Estimates, from a fitted model

ML-estimated heat of formation [eV/at.]:
CBr2: 0.12
SrCe₀.₉₈Y₀.₀₂O₂.₉₇₅: -3.5
Pt₃Se₄: -0.31
BaHfCu₂I₄O₁₅: -1.2
NBr [P2₁/c, #14]: 0.23
BaSb₂Cl₁₂: -1.3
RhB: -0.43
K₃Nb₅O₁₄: -2.8
YbIO: -2.8
Ba₂SrAs₃: -1.2
Na2TiS3: -1.5
CaHo₂ZnAs₂O₁₀: -2.7
P₂S₃: -0.25
Nb₂Ag: 0.10
LuBe₁₃: -0.18
CrCuH₆O₇: -1.1
SrTaAs₂: -1.0
CdO₀.₉F₀.₁ [Fm-3m, #225]: -1.4
La3YSb4: -1.3
Sc₆I₇: -1.2
CsAuBr₄: -0.9
MnCl2O2: -1.2
NH4Al(MoO4)2: -1.7
Co0.03Ru0.97S1.95 [Pa-3]: -0.70
Fe₃IrO₇: -1.4
AlAgH₂CO₅: -1.7
Cu₆P₄S₉: -0.28
RbFeBr₄: -1.2
NaBrO₂F₂: -1.1
Rb2PbBr3Cl3: -1.4
Fe₃Ru₃Se₁₂Bi₂: -0.43
Y₂Sn₅: -0.60